Surrogate-model predictions

| formula | functional | remark | interfacial work of separation [J/m^2] |
|---|---|---|---|
| Na3Sb(0001)/Al4CO4(110) interface | estimated r²SCAN+rVV10 | - | 1.1 |
| PaN(100)/GdVO4(110) interface | estimated r²SCAN+rVV10 | this method failed a lab check: work of separation | 1.9 |
| ScPd3(110)/Ti6Ge5(011) interface | estimated r²SCAN+rVV10 | - | 3.75 |
| LaPb3(111)/Pt6Si5(001) interface | estimated r²SCAN+rVV10 | - | 2.44 |
| rhombohedral CuAlO2(01-12)/RbYS2(0001) interface | estimated r²SCAN+rVV10 | - | 0.26 |
| HoTl(111)/MgO2H2(0001) interface | estimated r²SCAN+rVV10 | this method failed a lab check: work of separation | 1 |
| CaZrO3(010)/ScF3(100) interface | estimated r²SCAN+rVV10 | - | 1.3 |
| YB6(110)/TaC(100) interface | estimated r²SCAN+rVV10 | - | 2.2 |
| P-6m2 MoP(10-10) on I4/m Ti4O5(001) | estimated r²SCAN+rVV10 | - | 2.5 |
| P4/mmm MnGa(001) on P63mc CdBr2(0001) [4H polytype] | estimated r²SCAN+rVV10 | this method failed a lab check: work of separation | 0.53 |
| TiSb2(110)/BeSiN2(010) interface | estimated r²SCAN+rVV10 | this method failed a lab check: work of separation | 1.35 |
| P63/mmc Ti(10-10) on Pnma Fe3C(010) | estimated r²SCAN+rVV10 | - | 4.76 |